Estimates, from a fitted model

CS exhibits an ML-estimated C33 of 6.9 GPa. This thesis concerns KIn5O (potassium indium oxide), which has an ML-estimated elastic constant C33 of 64 gigapascals.